Estimates, from a fitted model

For each compound: ML-estimated refractive index; ML-estimated volume per atom [Å³]; ML-estimated Debye temperature Θ_D [K]; ML-estimated formation enthalpy [eV/atom]
CaSrCuF6 1.45 14.08 400 -3.4
Ni0.92Cu0.1O2 3.18 10.21 440 -0.80
K2RbTbV1.7P0.3O8 1.76 16.69 330 -2.7
CsB(MoO4)2 (P-3m1) 1.82 16.78 250 -2.2
CdH6N2F2 1.51 9.98 290 -0.9
NaTi3BO8 2.08 11.43 570 -3.0
CsNiH3 1.95 15.81 190 -0.20
Ce2MgSO6 1.87 13.24 410 -3.0
Sr4WN4O 2.27 17.37 310 -1.4
Tl4Si3Rh2S11 2.70 23.6 190 -0.64
ZrFeI6 (P-31c) 2.56 36.8 120 -0.8
BaTl2O4 2.40 15.74 250 -1.5
(NH4)2Cd2(SeO4)3 1.71 11.36 280 -0.9
Zr2BeH10 2.53 7.66 590 -0.25
Cu2VO3(TaO4) 2.09 12.96 360 -2.0
Ho4Au2O9 2.19 13.38 340 -2.8
Rb2HfP2O8 1.63 15.46 370 -3.0
SrNbF7 1.51 13.56 320 -3.6
Ga11Bi4H3S3O27 1.97 12.53 340 -1.7
K2Cu2(SeO4)3 1.70 14.58 280 -1.1
HfFeH6 2.80 6.98 500 -0.21
Zn(CO)2 1.79 12.58 370 -0.9
Cs2Cd2Sn2O7 1.91 17.12 260 -1.7
Sr0.103Ca0.927Mn0.84Mg0.115Fe0.015C2O6 1.69 11.14 500 -2.2
monoclinic K4Ge8Bi2O21 (P21/c, no. 14) 1.78 15.54 330 -1.9
Nb0.05Ta0.95BO4 2.17 8.88 690 -3.0
hexagonal NaLa4AsO7 (P63mc, no. 186) 2.09 15.95 370 -3.2
Rb2CuC2O6 1.60 15.36 260 -1.7
PdRuO3F2 2.98 12.06 330 -1.2
Fe0.6Ga0.4N 3.51 11.07 520 -0.35
RbHgBr3 (Pnma) 1.88 34.8 120 -1.2
IO1.8F1.2 1.85 15.49 200 -0.75